YSc2Cu4Ge4 (Immm)
functional: ML-r²SCAN
interband part of Im ε(ω) at a photon energy of 3 eV: 17.3

Sr2Ag2Ti (C2/c)
functional: ML-r²SCAN
interband part of Im ε(ω) at a photon energy of 3 eV: 5.11

niobium chromium oxide (Nb2Cr3O) (P63/mmc)
functional: ML-r²SCAN
interband part of Im ε(ω) at a photon energy of 3 eV: 22.4

Ta4AlZn4Sn3 (P4/mmm)
functional: ML-r²SCAN
interband part of Im ε(ω) at a photon energy of 3 eV: 18.0

Y8C3Se3O (R-3m)
functional: ML-r²SCAN
interband part of Im ε(ω) at a photon energy of 3 eV: 5.99

Nb-Co-Ir compound NbCo4Ir (P4/mmm)
functional: ML-r²SCAN
interband part of Im ε(ω) at a photon energy of 3 eV: 24.4

lanthanum yttrium cobalt germanide (La3Y3Co8Ge4) (C222)
functional: ML-r²SCAN
interband part of Im ε(ω) at a photon energy of 3 eV: 13.3

Ca3MgGa2 (P4/mmm)
functional: ML-r²SCAN
interband part of Im ε(ω) at a photon energy of 3 eV: 6.19